Neural-network predictions for real and hypothetical materials (not calculations)

| Formula | Space group | Case | Method | Energy cost of swapping two nearby atoms [eV] |
|---|---|---|---|---|
| PdCrGe | P2$_{1}$3 | Ge and Pd on each other's sites, charge: 0 | ML-DFT-r2SCAN | 1.27 |
| Sn$_{2}$Lu$_{2}$S$_{7}$ | Fd$\bar{3}$m | Lu and Sn on each other's sites, charge: 0 | ML-DFT-r2SCAN | 1.55 |
| NbBiSr$_{2}$O$_{6}$ | P4mm | Sr and Bi on each other's sites, charge: 0 | ML-DFT-r2SCAN | 0.29 |
| NbCo$_{4}$C$_{4}$ | I4/m | Nb and Co on each other's sites, charge: 0 | ML-DFT-r2SCAN | 2.15 |